crystal	functional	remark	Schottky barrier height for electrons [eV]
YCu5 on O-terminated diamond(110)	ML-r2SCAN with HSE06 band edges	this method failed a lab check	3.8